Neural-network predictions for known or invented materials

compound & space group & method & reflectance (650 nm) [%] \\
\hline
tetragonal Sr$_4$Ga$_{10}$AgPt$_2$Au$_{14}$ & P$\bar{4}$m2, no. 115 & ML-r²SCAN & 69.4 \\
hexagonal Rb$_2$Sr$_3$Ta$_3$Al$_3$Te$_3$ & P6$_3$/m, no. 176 & ML-r2SCAN+rVV10 & 34.0 \\
cubic Sr$_2$YReO$_6$ & Fm$\bar{3}$m, no. 225 & ML-r²SCAN & 8.4 \\
NbTa2MoS8 & Pmm2 & ML-r2SCAN+rVV10 & 29.5 \\
TiTaTe4 & C2/m & ML-r2SCAN+rVV10 & 37.2 \\
monoclinic SrZn$_5$FePd$_3$ & C2/m, no. 12 & ML-r²SCAN & 66.6 \\
tetragonal Al$_4$ZnCu$_2$Ni & I4/mmm, no. 139 & ML-r²SCAN & 69.6 \\
tetragonal ZnAgPt$_6$ & P4/mmm, no. 123 & ML-r²SCAN & 72.6 \\
tetragonal Nb$_4$GaSb$_2$ & I4/mcm, no. 140 & ML-r²SCAN & 53.3 \\
CeNiPt & Ama2 & ML-r²SCAN & 57.7 \\
LaTi4Fe5 & P4/mmm & ML-r²SCAN & 55.0 \\
La2Mg7Cu6Sn2Ge4 & Fmm2 & ML-r²SCAN & 55.3 \\
orthorhombic NiSbTe & Pmn2$_1$, no. 31 & ML-r²SCAN & 56.1 \\
hexagonal LaBa$_2$Zn$_6$ & P6/mmm, no. 191 & ML-r²SCAN & 68.3 \\
Y2Zn5In3 & Ibam & ML-r²SCAN & 55.6 \\
trigonal ordered Ba$_{0.5}$Ca$_{0.5}$CuGe & P$\bar{3}$m1, no. 164 & ML-r²SCAN & 57.9 \\
tetragonal Mo$_4$ReSi$_3$ & I4/mcm, no. 140 & ML-r²SCAN & 58.5 \\
orthorhombic Ta$_2$Nb$_3$Mo & Cmmm, no. 65 & ML-r²SCAN & 54.9 \\
hexagonal Nb$_2$Au$_9$Ag & P$\bar{6}$2m, no. 189 & ML-r²SCAN & 59.8 \\
rhombohedral AgAu$_5$Co$_2$ & R$\bar{3}$m, no. 166 & ML-r²SCAN & 69.7 \\
Ca3NiSi2 & Pnma & ML-r²SCAN & 48.0 \\
trigonal Ca$_4$VGa$_2$Sn$_3$Pt$_4$ & P3, no. 143 & ML-r²SCAN & 51.5 \\
HfPd2Au4 & C2/m & ML-r²SCAN & 52.8 \\
tetragonal Ca$_2$Pt$_3$CuSn$_4$ & P$\bar{4}$m2, no. 115 & ML-r²SCAN & 65.3 \\